These calculated values have been blurred a little, so none is exact.

Entry for the Ga0.25Al0.75As/In0.5Ga0.5As0.0625P0.9375 heterojunction, (110) orientation, at the in-plane lattice constant of GaAs: approximate HSE06 + SOC CBO (second layer − the first layer) = -0.19 eV.
This section concerns Ga on Zn's site next to N on O's site in wurtzite ZnO (P63mc), whose donor ionization energy (+1/0) in approximate HSE is 2.3 eV.
For reference, the approximate r²SCAN lowest calculated energy vs. the NN pair (charge 0, separation 4.27 Å) for Ti-site Y adjacent to O-site F in anatase titanium(IV) oxide (I41/amd, tetragonal) is 0.02 eV.
The approximate HSE complex binding energy (> 0 is attractive) for neutral defects for Mg-site B adjacent to Mg-site Al in magnesium monoxide (Fm-3m, cubic) (remark: Al_Mg–B_Mg can rearrange into a lower defect) is about 0.73 eV.
